Formula, Symmetry, Case, Method, Remark, Result
CaCuP₂O₇, "Imma, no. 74", "Cu interstitial, Δμ at the growth limit of lowest defect ΔH_f", ML-r²SCAN with HSE06 band edges, further charges may be stable, formation energy ΔE_f with the Fermi level at the center of the bandgap 1.74 eV
Tb₂CuHf₄O₁₂, "P1̄, no. 2", at a temperature of 300 K, ML-r2SCAN meta-GGA, -, k_L (no isotope scattering) 4.7 W/(m·K)